A fitted model's guesses for materials that may not exist:

[ML-r2SCAN meta-GGA] Ba1 Mg2 N2 (P-3m1), Ba/Mg site exchange, charge: 0: energy to exchange two nearby atoms = 3.29 eV
[ML-HSE06 hybrid DFT] As3 Ga5 S3 (Pc): predicted band gap = 1.91 eV
[ML-r2SCAN meta-GGA] Sr3Ge (Pm-3m): plasma frequency = 0.92 eV
[ML-r²SCAN+rVV10] rhombohedral BaGeF6(11-20) deposited on orthorhombic PtO2(100) (remark: this method failed a lab check): work of separation = 0.63 J/m²
[ML-r2SCAN meta-GGA] Al1 Bi4 Cs4 Ga1 (P2_1/m), (011) surface plane: surface energy = 0.16 J/m2
[an ML model of a dielectric-dependent hybrid with spin–orbit coupling] La0.5Y0.5Al0.25Sc0.75O3/KTaO3 heterostructure on PbHfO3(001) (remark: this method failed a lab check): hole barrier from the first layer into the second = -0.14 eV
[ML-r²SCAN with HSE06 band edges] SrCuScSe3 (P21/m), Li on Sr's site (remark: further charges may be stable): transition level above valence band (0/-1) = 0.05 eV
[ML-r²SCAN+rVV10] gadolinium orthosilicate (P2_1/c): bulk modulus = 134 GPa
[ML-r2SCAN meta-GGA] elemental tin (I4/mmm), dilute-limit Zr incorporation: heat of solution from its element = 0.17 eV
[ML-r²SCAN with HSE06 band edges] Si(100) with a ScGe overlayer, with Al segregation (remark: this method failed a lab check): electron barrier = 0.29 eV
[ML-r²SCAN+rVV10 with HSE06 band edges] Hg1 Mg2 Se3 (Cc), substitutional Tm impurity at the Hg site (Tm_Hg) (remark: further charges may be stable; 4f levels left out): transition level above valence band (+1/0) = 2.17 eV
[ML-r²SCAN+rVV10] amorphous Al83H11Ge6 at 2.959 g/cm³ (remark: a learned potential made the glass): Young's modulus = 152 GPa
[ML-RPBE] Si8 Ti5 (C2/m), (11-1) surface plane: adsorption energy of N by RPBE = -0.96 eV
[ML-HSE06 hybrid DFT] H4 Pb1 Sr5 (Cmmm): predicted band gap = 0.00 eV
[an ML model of a dielectric-dependent hybrid with spin–orbit coupling] LaAl0.75Y0.25O3/LaScO3 heterostructure on LaGaO3(001) (remark: this method failed a lab check): hole barrier from the first layer into the second = -0.10 eV
[ML-r2SCAN meta-GGA] InGaP2(001) with a Hf2Au overlayer: interface energy = -0.16 J/m²
[ML-RPBE] Ru1 Ti2 (I4/mmm), (001) surface plane: adsorption energy of H by RPBE = -0.72 eV
[ML-r²SCAN+rVV10] orthorhombic CaCl2(110) deposited on hexagonal CdSe(10-10) (remark: this method failed a lab check): work of separation = 0.38 J/m²
[ML-r²SCAN+rVV10] CuZn(110) bonded to Li2O(110) (antifluorite type) (remark: this method failed a lab check): work of separation = 1.03 J/m²
[ML-r²SCAN+rVV10] Tl(0001) on ZrSiO4(101) (zircon structure) (remark: this method failed a lab check): work of separation = 0.70 J/m²
[ML-r²SCAN with HSE06 band edges] Ge(100) with a Rh3Te2 overlayer (remark: this method failed a lab check): electron barrier = 0.68 eV
[ML-r2SCAN meta-GGA] Ag6TaNbS8 (P-4m2) (remark: without LO-TO splitting): top optical phonon = 403 cm-1
[ML-r²SCAN+D4] Sr2Ir (P-3m1), (0001) surface: surface energy = 0.26 J/m2
[ML-HSE06 with spin–orbit coupling] InAlAs (12.5% In)/Zn0.3125Mg0.6875Se0.4375Te0.5625 heterostructure on GaAs(001) (remark: this method failed a lab check): hole barrier from the first layer into the second = 0.10 eV